Rough figures, taken from calculations and perturbed at random

approximate HSE06 run on β-Si3N4, C_Si-Ti_Si pair finished: energy lowering upon pairing, C_Si(0) + Ti_Si(-1) → C_Si–Ti_Si(-1) = 0.51 eV
approximate HSE06 run on rutile GeO2, complex of the As_Ge substitutional defect and the Si-on-Ge substitution at nearest-neighbour separation finished: binding energy for E_F pinned at the valence band's top = 0.02 eV
approximate HSE06 run on wurtzite AlN [P63mc], first-neighbour pair formed by one Mg atom in place of a host Al atom and H at an interstitial site finished: energy released by the reaction Mg_Al(-1) + H_i(-1) → Mg_Al–H_i(-2) = -0.56 eV
approximate HSE06 run on zinc-blende GaAs [F-43m], B on Ga's site next to O on As's site finished: neutral binding energy = 0.12 eV
approximate HSE06 run on zinc-blende InP, complex of a silicon atom occupying an indium site and a phosphorus vacancy finished: transition level for +1/0 relative to the VBM = 0.98 eV
approximate HSE06 run on α-GaN, P_N-Be_i complex (remark: the host may rearrange around P_N–Be_i(0)) finished: binding energy of the neutral pair = 0.65 eV
approximate HSE06 run on 4H-SiC [P63mc], single O interstitial in the first coordination shell of a vacancy on the Si sublattice (remark: v_Si–O_i(-2) can rearrange into a lower defect; v_Si–O_i can rearrange into a lower defect) finished: -1/-2 level below the conduction band minimum = 0.1 eV
approximate HSE06 run on c-Si, one As atom in place of a host Si atom paired with N at an interstitial site at nearest-neighbour distance finished: (+2/0) level measured from the valence band maximum = 0.14 eV
approximate HSE06 run on zircon, ZrSiO4, vacant oxygen site beside phosphorus in place of one silicon atom finished: +3/+1 level, VBM-referenced = 2.34 eV
approximate HSE06 run on wurtzite ZnO [P63mc], indium on the zinc site next to an oxygen vacancy finished: neutral complex dissociation energy = 0.25 eV
approximate r2SCAN run on Al2O3 [R-3c], Fe migration by the interstitial mechanism, corundum, charge +2 (remark: At the highest saddle the closed shell isn't the lowest electronic state; If the spin changes on the way, to 4 unpaired electrons, the barrier in r2SCAN could be as low as 3.06 eV; If the spin changes on the way, to 4 unpaired electrons, the barrier in HSE06 could be as low as 2.54 eV; If the spin changes on the way, to 2 unpaired electrons, the barrier in r2SCAN in the smaller cell could be as low as 3.61 eV) finished: long-range migration barrier (along [0 0 1]) = 5.18 eV
approximate HSE06 run on monoclinic ZrO2, nearest-neighbor pair of Ti at a Zr site and substitutional Sc on the Zr sublattice finished: binding energy associated with Sc_Zr(0) + Ti_Zr(0) → Sc_Zr–Ti_Zr(0) = 0.13 eV
approximate r2SCAN run on Ir, Pt_Ir–V_Ir pair, fcc finished: activation energy for migration (in all three dimensions) = 2.07 eV
approximate HSE06 run on polar orthorhombic HfO2, single F atom replacing O next to a vacant Hf site (remark: F_O–v_Hf(-5) may not be converged; F_O–v_Hf can rearrange into a lower defect) finished: transition level above valence band (-3/-5) = 5.96 eV
approximate r2SCAN run on Ga2O3, Sn_Ga + V_Ga complex carrying total charge -2, β-phase (remark: r2SCAN's barrier changed by -0.33 eV from the smaller supercell to the larger, so it may not be converged in the cell's size) finished: migration barrier (along [0 1 0]) = 3.31 eV
approximate r2SCAN run on MoS2 [P63/mmc], K in interstitial configuration with charge +1, bulk 2H (remark: r2SCAN's barrier changed by -0.35 eV from the smaller supercell to the larger, so it may not be converged in the cell's size) finished: migration enthalpy (within the (0 0 1) plane) = 1.16 eV